Rough figures, taken from calculations and perturbed at random

Compound, System, Functional, +1/0 level below the conduction band minimum [eV]
β-Ga2O3, In occupying one Ga site directly beside N at a site normally held by O, approximate HSE06, 2.87